Estimated by a model fitted to DFT

{"compound": "3C-SiC", "space_group": "F-43m", "system": "Al on C's site next to B on C's site", "method": "ML-predicted HSE", "binding energy (positive if they attract) (Al_C(0) + B_C(-1) → Al_C–B_C(-1)) [eV]": 0.49}
{"compound": "w-aluminium nitride", "system": "complex formed by a Ge atom occupying an Al lattice site and the Li interstitial", "method": "ML-predicted HSE", "binding energy (positive if they attract) (Ge_Al(-1) + Li_i(+1) + e⁻ → Ge_Al–Li_i(-1)) [eV]": 1.36}
{"compound": "zinc-blende GaAs", "space_group": "F-43m", "system": "Si on As's site next to W on Ga's site", "method": "ML-estimated HSE", "binding energy (positive if they attract) (Si_As(-1) + W_Ga(+2) → Si_As–W_Ga(+1)) [eV]": 0.88}
{"compound": "diamond cubic elemental silicon", "system": "complex formed by P at a substitutional site and the Be interstitial", "method": "ML-predicted HSE", "binding energy (positive if they attract) (between neutral defects) [eV]": 0.28}
{"compound": "monoclinic hafnium dioxide", "space_group": "P2₁/c, #14", "system": "complex formed by a Ba atom occupying a Hf lattice site and a P atom occupying a Hf lattice site", "method": "ML-estimated HSE", "binding energy (positive if they attract) (Ba_Hf(-2) + P_Hf(-3) → Ba_Hf–P_Hf(-5)) [eV]": -0.41}
{"compound": "alpha-aluminium oxide", "system": "complex formed by a Ca atom occupying an Al lattice site and a F atom occupying an O lattice site", "method": "surrogate HSE", "binding energy (positive if they attract) (Ca_Al(-1) + F_O(+1) → Ca_Al–F_O(0)) [eV]": 0.96}
{"compound": "quartz (silicon(IV) oxide)", "space_group": "P3₂21, #154", "system": "complex formed by an As atom occupying a Si lattice site and a Zn atom occupying a Si lattice site", "method": "estimated HSE", "remark": "shallow levels aren't counted", "transition level below conduction band (0/-1) [eV]": 5.92}
{"compound": "Ga2O3", "space_group": "C2/m", "system": "As migration by the vacancy mechanism, β-phase, on O's site, paired with a vacancy of O, charge +1", "method": "surrogate r²SCAN", "migration barrier [eV]": 2.88}
{"compound": "zinc-blende boron nitride", "system": "vacancy-mediated I diffusion on the N sublattice, +1 charge state", "method": "estimated r²SCAN", "migration barrier [eV]": 6.67}
{"compound": "zinc-blende InP", "space_group": "F-43m", "system": "Hf on In's site next to K on In's site", "method": "ML-predicted HSE", "remark": "shallow levels aren't counted", "transition level above valence band (+1/0) [eV]": 0.19}
{"compound": "cubic yttrium(III) oxide", "space_group": "Ia3̄, #206", "system": "complex formed by a K atom occupying an Y lattice site and the Y vacancy", "method": "ML-estimated HSE", "remark": "shallow levels aren't counted", "transition level above valence band (0/-1) [eV]": 1.53}
{"compound": "wurtzite gallium mononitride", "system": "vacancy-mediated P diffusion on the Ga sublattice, -3 charge state", "method": "ML-predicted r²SCAN", "migration barrier [eV]": 3.01}